Output of a DFT surrogate (not simulated directly)

[ML-r2SCAN] AuInSr (Pnma), neutral v_Au, at the Au-rich extreme: energy of formation = 1.7 eV
[ML-r2SCAN+rVV10] (100)-oriented Bi2NiO4 surface (C2/m): VBM depth below vacuum = 4.5 eV